Estimates, from a fitted model

For each compound: ML-estimated formation enthalpy [eV/atom]; ML-estimated Debye temperature [K]
Sr3La2F12 | -4.3 356
Ge2Rh | -0.41 340
PtPb3F8 | -2.1 208
Tl2H18Se3O21 | -0.9 248
B2H8PtS2O15 | -1.4 360
NaReSe4 | -0.48 152
P21 Na2Li2SO5 | -2.2 487
Ru2Ge | -0.12 360